Learned estimates of DFT results for real and hypothetical materials (not simulated directly)

MgB2S4 (Cc) by ML-r²SCAN => effective mass of a hole (m*h) 1.58 m_e
Pb(111) on AlF3(10−10) (rhombohedral trifluoride structure) by ML-r2SCAN+rVV10 with HSE06 band edges => n-type Schottky barrier height 1.60 eV
trisilicon tetranitride (P2_12_12) by ML-r2SCANh => optical dielectric constant 3.99
FeTlNa2O4 (P2/m) by ML-r2SCAN+U => effective mass of a hole (m*h) 2.33 m_e
Si3As2Se3 (P-4) by ML-r2SCAN+rVV10 => modulus of elasticity in shear 25.0 GPa
In(101) in contact with B-terminated NbB2(0001) by ML-r2SCAN+rVV10 (remark: this method failed a lab check) => ideal work of separation 1.84 J/m^2
SrLa8ThAl2N5 (P4/mmm) by ML-r²SCAN => estimated band gap Eg 0.00 eV
SrSiF (R-3m), absolute temperature 300 K by ML-r²SCAN => monoisotopic lattice thermal conductivity 8.3 W/mK